Estimated by a model fitted to DFT

surrogate r²SCAN+rVV10 gives ZrIr$_{3}$(100) deposited on ZnAs(010) (remark: this method failed a lab check: work of separation) an interfacial work of separation of 2.8 J m⁻².
surrogate r²SCAN+rVV10 predicts that RbCl(100) deposited on CaZnF$_{4}$(001) has an interfacial work of separation of 0.36 J m⁻².
surrogate r²SCAN+rVV10 predicts that P21/m HfTe3(001) on P-43m Cu3NbSe4(110) (remark: this method failed a lab check: work of separation) has an interfacial work of separation of 0.55 J m⁻².
surrogate r²SCAN+rVV10 predicts that Pnma Ni2Si(100) on Pm-3n Nb3Pt(100) has an interfacial work of separation of 4.66 J m⁻².
surrogate r²SCAN+rVV10 gives Au(110) deposited on CoO(100) (remark: this method failed a lab check: work of separation) an interfacial work of separation of 1.28 J m⁻².
surrogate r²SCAN+rVV10 gives Pm-3m YMg(110) on Fd-3m HfMo2(111) an interfacial work of separation of 3.47 J m⁻².
surrogate r²SCAN+rVV10 gives TiSe(10$\bar{1}$0) deposited on CaGeN$_{2}$(001) (remark: this method failed a lab check: work of separation) an interfacial work of separation of 1.59 J m⁻².
surrogate r²SCAN+rVV10 gives Bi$_{2}$Te$_{2}$Se(0001) deposited on rhombohedral Ga$_{2}$O$_{3}$(0001) an interfacial work of separation of 0.38 J m⁻².